* In0.6875Al0.3125As0.3125Sb0.6875/ZnTe on GaSb(001): ML-HSE06 + spin-orbit coupling (remark: this method failed a lab check) electron barrier from the first layer into the second 0.8 eV
* monoclinic Tl2NbTaSe4S4 (space group P2/c): ML-HSE06+D3 estimated band gap 1.0 eV
* tungsten containing dissolved iron at 500 kelvin: ML-r²SCAN free energy of segregation to grain boundaries -0.9 eV
* orthorhombic InLaSrO4 (space group Pca2_1), interstitial hydrogen atom (H_i), in the growth that favours it most: ML-r2SCAN with HSE06 band edges (remark: further charges may be stable) formation energy with Fermi level in mid gap 0.6 eV
* α-strontium diphosphate: ML-r²SCAN electronic permittivity 2.6
* tetragonal strontium tungstate (SrWO4) (space group P4/nbm), (210) facet, from the bulk band edges: ML-HSE06 ionization energy 8.2 eV
* InxGa1−xAs (x = 0.3125)–AlAs1−xPx (x = 0.75) heterointerface on GaAs(001): ML-HSE06 + spin-orbit coupling (remark: this method failed a lab check) electron barrier from the first layer into the second 0.1 eV
* single-layer PtSe2/Al(111) interface: ML-r2SCAN+rVV10 unrelaxed work of separation 0.7 J/m²
* monoclinic Bi2Au3K3 (space group C2/c): ML-HSE06 estimated band gap 1.1 eV
* Na2YTa4NbO15 (space group P-1): ML-r²SCAN static dielectric constant 43
* Sr3Sb on amorphous Al2O3: ML-r²SCAN (remark: a learned potential made the glass) unrelaxed work of separation 2.4 J/m²
* monoclinic Bi2In6Ca (space group C2/m): ML-r2SCAN+rVV10 estimated band gap 0.0 eV